Approximate values: calculated results with some random noise added.

The approximate DFT (r2SCAN) functional places the E_seg (relative to bulk GaN) for In_Al or In_Ga at the Al0.25Ga0.75N/GaN(0001) interface (2.85×10¹⁴ per cm²) at 0.0 eV.
With the approximate DFT (r2SCAN) functional, the change in the band offsets of In0.5Al0.5As relative to InP for B_Al or B_In at the In0.5Al0.5As/InP(001) interface (1.43×10¹⁴ per cm²) works out to 0.00 eV.
Method: approximate DFT (r2SCAN); property: lowest energy found relative to the nearest-neighbour configuration for defects 4.71 Å apart in charge state -1; structure: a pair made of substitutional Si and substitutional B in Ge; value: about 0.14 eV.
The E_bind (neutral defects, > 0 is attractive) obtained with approximate hybrid DFT (HSE06) for a pair made of a Mg atom occupying a Ga lattice site and a Ca atom occupying a Ga lattice site in β-Ga2O3 is about 0.1 eV.
Within the approximate r2SCAN+rVV10 with HSE06 band edges approximation, the valence band offset Ev(SnSe) − Ev(GaS) for a vertical GaS/SnSe heterostructure of monolayers (remark: this method failed a lab check: barrier for holes) takes the value 2.15 eV.
When Al0.3125Ga0.6875N/Al0.625Ga0.375N on Al0.625Ga0.375N(10−10) (remark: this method failed a lab check: barrier for holes) is treated with approximate HSE06+SOC, the valence band offset Ev(Al0.3125Ga0.6875N) − Ev(Al0.625Ga0.375N) is 0.5 eV.
What does approximate DFT (r2SCAN) give for the migration energy (Em) parallel to [1 0 1] of W_i migration in monoclinic HfO2 (P21/c, charge state +2) (remark: The program warned of excitonic_instability at the lowest form or on the highest hop, so an electronic state may not be the lowest; At the highest saddle the closed shell isn't the lowest electronic state; If the spin changes on the way, to 2 unpaired electrons, the barrier in r2SCAN could be as low as 2.65 eV; If the spin changes on the way, to 2 unpaired electrons, the barrier in HSE06 could be as low as 2.78 eV)? 3.24 eV.
Note on vacancy-mediated Ta diffusion on the Cu sublattice in Cu: maximum E_saddle among steps that move the dopant with approximate DFT (r2SCAN) is 0.72 eV.
This section concerns a pair made of a native C interstitial and an Al atom occupying a Si lattice site in 4H-SiC, whose metastable (3+/2+) CTL below the CBM in approximate hybrid DFT (HSE06) is 2.68 eV.
Within the approximate hybrid DFT (HSE06) approximation, the three-dimensional migration energy for vacancy-mediated N diffusion on the P sublattice in InP (charge state -1) takes the value 2.17 eV.
Estimated (-/2-) CTL above the VBM for a C vacancy in cubic diamond (C) (approximate DFT (r2SCAN)): about 4.2 eV.
